Properties predicted by machine learning for materials that may not exist (not simulated directly).

At the ML-DFT-r2SCAN level, ordered Hg0.125Cd0.875Cs2F4(021) (C2/m) shows a surface energy of 0.31 J/m2.
At the ML-DFT-r2SCAN level, the (102) surface of RhCu2Al7 (P4/mnc) shows a work function of 4.25 eV.
At the ML-DFT-r2SCAN level, CeIr4B4 (P4_2/n) shows a bulk modulus of 245 GPa.
At the ML-DFT-HSE06 level, In2GeSe3(01-1) (P-1) (from the bulk band edges) shows an ionization energy of 4.81 eV.
According to ML-r²SCAN+rVV10 with HSE06 band edges, monolayer BiOBr in contact with ZrTe2 (remark: this method failed a lab check) has an electron barrier of 0.13 eV.
According to ML-r²SCAN+rVV10 with HSE06 band edges, the P-62m Pd2Si (10-10)/P-4m2 InGaSb2 (100) [zincblende (110)] interface (remark: this method failed a lab check) has an electron barrier of 0.00 eV.
At the ML-r²SCAN+U level, sodium cuprate(III) (P2_1/c) shows a predicted band gap of 1.10 eV.
At the ML-DFT-r2SCAN level, Fe3PtN(101) (Pmma) shows a work function of 4.48 eV.
At the ML-DFT-r2SCAN level, a (111)-oriented surface of Mg2AlO2(AcO3) (Pbam) shows a surface energy of 1.39 J/m2.
At the ML-DFT-HSE06 level, Ca4TiSnGe4F30(0001) (R-3) (from the bulk band edges) shows an ionization energy of 8.78 eV.
According to ML-DFT-r2SCAN, PtO6Pb (P-6m2) has a plasma frequency of 1.55 eV.
According to ML-r²SCAN with hybrid band edges, an amorphous Zr0.7Pr0.3O1.85/4H-SiC gate stack (remark: a learned potential made the glass; this method failed a lab check; 4f levels left out) has an electron barrier of 0.29 eV.
According to ML-DFT-r2SCAN, the (110) surface of Ba4SrZnSi8B4O28 (Cm) has a surface energy of 1.04 J/m2.
According to ML-DFT-r2SCAN, amorphous Ga46As34Al20 oxide (remark: a learned potential made the glass) has a static dielectric constant of 9.4.
At the ML-DFT-r2SCAN level, Cu3Al on an amorphous HfSiO4 substrate (remark: a learned potential made the glass; this method failed a lab check) shows an effective work function of 4.20 eV.
At the ML-r²SCAN+rVV10 level, amorphous Ti80Al20 oxide (remark: a learned potential made the glass) shows a Young's modulus of 131 GPa.
According to ML-DFT-r2SCAN, Y3Mg on an amorphous SiO2 substrate (remark: a learned potential made the glass; this method failed a lab check) has an effective work function of 3.26 eV.
According to ML-r²SCAN with HSE06 band edges, the ZnS (110)/YIr2 interface (remark: this method failed a lab check) has an electron barrier of 1.13 eV.
At the ML-r²SCAN+rVV10 level, a film of R-3 NaBiO3 (0001) on Fm-3m BaTe (100) (remark: this method failed a lab check) shows a work of separation of 0.68 J/m².
According to ML-DFT-r2SCAN, Cs4SrV4PoPb2O17 (P2/c) has a hole mass of 6.4 m_e.
According to ML-DFT-HSE06, In on Sb's site in Ca3Sb4 (P63/m) (remark: further charges may be stable) has a transition level above valence band (0/-1) of 0.46 eV.
At the ML-DFT-r2SCAN level, Ru4Al3Si5 (Amm2) shows a predicted band gap of 0.00 eV.
According to ML-DFT-r2SCAN, TaNi5Au2 (I4/mmm) has a plasma frequency of 3.19 eV.
According to ML-DFT-r2SCAN, amorphous Y46As43Mg11 oxide (remark: a learned potential made the glass) has a predicted gap with tail states of 3.85 eV.